CaAu2S2 in I41/amd by ML-hybrid DFT (HSE06) -> α_e 17 Å³ per formula unit
V2CaLi2K4As2O14 in I41md, #109 by ML-DFT (r2SCAN) -> α_e 32 Å³ per formula unit
BPO3 in P21/c, #14 by ML-r2SCAN and r2SCAN+rVV10 -> α_e 5.6 Å³ per formula unit
TeO3 in Pnma, #62 by ML-hybrid DFT (HSE06) -> α_e 5.9 Å³ per formula unit
HfMg4O6 in R-3c, #167 by ML-PBEsol+U -> α_e 14 Å³ per formula unit
ZnV2O10P2 in P21/c, #14 by ML-hybrid DFT (HSE06) -> α_e 19 Å³ per formula unit
Ca2Ga2O7 in P-1 by ML-hybrid DFT (HSE06) -> α_e 14 Å³ per formula unit
VP2O7 in P21/c, #14 by ML-r2SCAN+U and HSE06 -> α_e 13 Å³ per formula unit
Mo3GdLaO12 in P21/c, #14 by ML-hybrid DFT (HSE06) -> α_e 30 Å³ per formula unit
BaGe2B2O8 in Pnma, #62 by ML-DFT (r2SCAN) -> α_e 15 Å³ per formula unit
Y11Nd2La3O24 in P1, #1 by ML-hybrid DFT (HSE06) -> α_e 67 Å³ per formula unit
Cs3(B12H12)Cl in R-3m by ML-DFT (r2SCAN) -> α_e 35 Å³ per formula unit
NaZnNi2H2As3O12 in C2/c, #15 by ML-r2SCAN+U and HSE06 -> α_e 22 Å³ per formula unit
Li2FeSbO4 in Pna21 by ML-r2SCAN+U and HSE06 -> α_e 12 Å³ per formula unit
AlBiTeO6 in P-31c, #163 by ML-DFT (r2SCAN) -> α_e 14 Å³ per formula unit
TaBiO4 in I41/a, #88 by ML-hybrid DFT (HSE06) -> α_e 11 Å³ per formula unit
Mn2MoP12 in C2/c, #15 by ML-DFT (r2SCAN) -> α_e 43 Å³ per formula unit
Al2GeO4 in Ama2, #40 by ML-hybrid DFT (HSE06) -> α_e 9 Å³ per formula unit
TiSbAs3O12 in R3c, #161 by ML-hybrid DFT (HSE06) -> α_e 25 Å³ per formula unit
LuSrNaSi2O7 in P21/m, #11 by ML-hybrid DFT (HSE06) -> α_e 14 Å³ per formula unit
Mo3VO11F in P1, #1 by ML-r2SCAN+U and HSE06 -> α_e 28 Å³ per formula unit
Cr2SrS2O2 in C2, #5 by ML-hybrid DFT (HSE06) -> α_e 18 Å³ per formula unit
PbBi4Cs4O10 in P-1, #2 by ML-hybrid DFT (HSE06) -> α_e 49 Å³ per formula unit
CaAsO3 in P-1, #2 by ML-hybrid DFT (HSE06) -> α_e 7 Å³ per formula unit
AlAgP2S6 in C2, #5 by ML-r2SCAN and r2SCAN+rVV10 -> α_e 31 Å³ per formula unit
SnMoGeO6 in P42nm, #102 by ML-hybrid DFT (HSE06) -> α_e 13 Å³ per formula unit
InAuTi in F-43m, #216 by ML-hybrid DFT (HSE06) -> α_e 13 Å³ per formula unit
Nb4Pa2Ba18O33 in P1, #1 by ML-DFT (r2SCAN) -> α_e 85 Å³ per formula unit
Cu2InAlS2O2 in P4212, #90 by ML-DFT (r2SCAN) -> α_e 19 Å³ per formula unit
BaNbSbO6 in P-31c by ML-hybrid DFT (HSE06) -> α_e 16 Å³ per formula unit
NaLaO2 in Pnma by ML-hybrid DFT (HSE06) -> α_e 7 Å³ per formula unit
Cr9Fe7Ge8O47 in Fmmm by ML-r2SCAN+U and HSE06 -> α_e 59 Å³ per formula unit